formula	symmetry	functional	mean electron mass [electron masses]
Cr2In2NiAs2O13	P1, No. 1	ML-r2SCAN+U	7.1
NaCeHf2O6	Pmn2_1, No. 31	ML-r2SCAN+U	7.3
Mn3V10Cu2O30	C2/c	ML-r2SCAN+U	11.2
Pt2O(AsO4)2	P-1, No. 2	ML-r²SCAN	1.44
Ca6Mn5O15	R32, No. 155	ML-r2SCAN+U	6.0
NaBa2LaF8	I-4m2, No. 119	ML-r²SCAN	24.4
Bi3TaO7	C2221	ML-r²SCAN	0.79
SrCa2MnBr8	P2/m, No. 10	ML-r2SCAN+U+rVV10	3.0
Cs3K4RbNa3AgCl12	P21/m	ML-r2SCAN+rVV10	0.52
Cs3S7	P4_1, No. 76	ML-r2SCAN+rVV10	3.7
PSF	P2_1/m, No. 11	ML-r2SCAN+rVV10	0.82
AcGaZrO5	C2/c	ML-r²SCAN	0.49
LiGeF5	C2/c	ML-r²SCAN	0.79
Ag2MgGeSe4	I-4, No. 82	ML-HSE06 with spin-orbit coupling where it matters, over all directions	0.156
Rb3V2F7	I4/mmm, No. 139	ML-r2SCAN+U	0.55
Rb2Ac2Hf3O10	I4/mmm, No. 139	ML-r²SCAN	0.59
InBrCl2	C2/c, No. 15	ML-r2SCAN+rVV10	0.50
LaV(PO4)2	Cm, No. 8	ML-r2SCAN+U	14.8
C9H14Cl4	P-1	ML-r2SCAN+rVV10	4.7
CaYb2ZrO6	P2/c	ML-r²SCAN	44
Fr2EuCl4	I4/mmm, No. 139	ML-r2SCAN+rVV10	0.41
CsNa2BiCl6	R3, No. 146	ML-r2SCAN+rVV10	2.39
Sc2Cd(GeO3)2	R-3m, No. 166	ML-r2SCAN+rVV10	0.74
PbSiSeO6	P-31c	ML-r²SCAN	0.64
NaAgPbF6	P-31m, No. 162	ML-r²SCAN	0.68
CoPtTaO6	P4_2nm, No. 102	ML-r²SCAN	1.03
BaBO2(OH)	P-31m	ML-r²SCAN	0.55
Sc6WN8	R3m, No. 160	ML-r²SCAN	0.56
SrPb2O3	Pnma	ML-r²SCAN	0.54
Na3Nd(AlO3)2	P2_1/c, No. 14	ML-r²SCAN	0.47
K2Sc2PaS6	C2/m	ML-r2SCAN+rVV10	1.46
BaSnF6	P-1	ML-r²SCAN	0.68